# Predictions of a model fitted to DFT for materials that may not exist

Compound  Symmetry  System  Theory  Result
calcium palladium fluoride CaPdF5  Immm  (103) surface plane  an ML model of the study of adsorption in HSE06+D4 (starting from r2SCAN's structures)  HSE06-D4 Ead of H -1.5 eV
intermetallic FeGa8  I4/mmm  (301) surface plane  ML-RPBE  adsorption energy of atomic hydrogen at the GGA-RPBE level 0.2 eV
intermetallic ScHfGa4  Immm  (011) surface plane  ML-RPBE  adsorption energy of atomic carbon at the GGA-RPBE level 2.2 eV
zirconium vanadium tin phosphide Zr5V2Sn2P2  Pnma  (100) surface plane  ML-RPBE  ΔE_OH* (RPBE) -2.1 eV
CeAs2S4  C2/m  (100) surface plane  an ML model of the study of adsorption in HSE06 (starting from r2SCAN+rVV10's structures)  HSE06-calculated hydrogen adsorption energy ΔE_H 0.3 eV
rubidium iron oxide Rb2Fe2O3  Cm  (100) surface plane  an ML model of the study of adsorption in HSE06+D4 (starting from r2SCAN's structures)  HSE06-D4 Ead of H -0.1 eV
intermetallic Rh6InAl4Sn  P4/mmm  (110) surface plane  ML-r²SCAN  r²SCAN adsorption energy of H -0.5 eV
Y3Te4  R3m  (10-11) surface  ML-RPBE  adsorption energy of atomic hydrogen at the GGA-RPBE level -0.4 eV
intermetallic ZnPd23Ga8  Amm2  (001) surface plane  ML-RPBE  adsorption energy of atomic carbon at the GGA-RPBE level 2.9 eV
InHf4S8  R-3m  (0001) surface  an ML model of the study of adsorption in HSE06 (starting from r2SCAN's structures)  HSE06-calculated hydrogen adsorption energy ΔE_H 1.0 eV
Sc6P3SeS2  Cmmm  (110) surface plane  ML-RPBE  adsorption energy of atomic hydrogen at the GGA-RPBE level -0.4 eV
Hg2GeSe4  Pc  (10-1) surface plane  ML-RPBE  ΔE_OH* (RPBE) 1.2 eV